Surrogate-model predictions

Mo5Si3(110) deposited on LaPb3(110) by ML-r2SCAN+rVV10 → work per unit area to separate the interface into two free surfaces 2.3 J/m^2
WN(10-10) deposited on BaI2(101) by ML-r2SCAN+rVV10 (remark: this method failed a lab check: work of separation) → work per unit area to separate the interface into two free surfaces 0.4 J/m^2
P-3m1 CaMg2As2(0001) on Fm-3m PbSe(110) by ML-r2SCAN+rVV10 → work per unit area to separate the interface into two free surfaces 0.6 J/m^2
P63/mmc Tc(0001) on R-3m RbLuSe2(10-14) by ML-r2SCAN+rVV10 (remark: this method failed a lab check: work of separation) → work per unit area to separate the interface into two free surfaces 1.2 J/m^2
YbHg(111) deposited on 6H SiC(0001)B by ML-r2SCAN+rVV10 (remark: this method failed a lab check: work of separation) → work per unit area to separate the interface into two free surfaces 2.8 J/m^2
Co2FeAl(110) deposited on NbAu2(11-20) by ML-r2SCAN+rVV10 → work per unit area to separate the interface into two free surfaces 4.2 J/m^2
La(111) deposited on molybdenum disilicide-type WSi2(001) by ML-r2SCAN+rVV10 (remark: this method has passed no lab check, and failed one on pairs that react) → reversible work per unit area to separate the interface into two free surfaces 3.4 J/m^2
Zn(0001) deposited on MnP-type NiGe(111) by ML-r2SCAN+rVV10 (remark: this method has passed no lab check, and failed one on pairs that react) → reversible work per unit area to separate the interface into two free surfaces 1.4 J/m^2
Cr3Si(110) deposited on AgInSe2(101) by ML-r2SCAN+rVV10 (remark: this method failed a lab check: work of separation) → work per unit area to separate the interface into two free surfaces 2.8 J/m^2
InAs(111)A deposited on TlBiS2(0001) by ML-r2SCAN+rVV10 → work per unit area to separate the interface into two free surfaces 0.3 J/m^2
Cd(0001) deposited on ThIr5(11-21) by ML-r2SCAN+rVV10 → work per unit area to separate the interface into two free surfaces 2.8 J/m^2
SiC(110) (F-43m) deposited on La3TaO7(110) by ML-r2SCAN+rVV10 → work per unit area to separate the interface into two free surfaces 1.8 J/m^2
Ta2C(0001) deposited on MoSe2(0001) by ML-r2SCAN+rVV10 (remark: this method failed a lab check: work of separation) → work per unit area to separate the interface into two free surfaces 1.5 J/m^2
Ni3P(101) deposited on V6C5(0001) by ML-r2SCAN+rVV10 → work per unit area to separate the interface into two free surfaces 4.2 J/m^2
CoAl(110) deposited on InTe(111) by ML-r2SCAN+rVV10 → work per unit area to separate the interface into two free surfaces 1.9 J/m^2
Cs2GeF6(111) deposited on ScCl3(0001) by ML-r2SCAN+rVV10 → work per unit area to separate the interface into two free surfaces 0.2 J/m^2